A fitted model's guesses for materials that may not exist.

When a-S-As-Ge (33 at.% As and 30 at.% Ge, balance S) is calculated with ML-r2SCAN (remark: a learned potential made the glass), the static dielectric constant is 13.

We ran ML-r2SCAN on a-Hf-Zr-Si-O (cation ratio Hf:Zr:Si = 71:19:10) (remark: a learned potential made the glass) and found that its static dielectric constant is 18.